Formula  Method  Remark  ΦBn [eV]
Ti2O(01-11) (P-3m1)/InSe(0001) (R3m) Schottky contact  ML-r2SCAN+rVV10 with HSE06 band edges  this method failed a lab check  0.59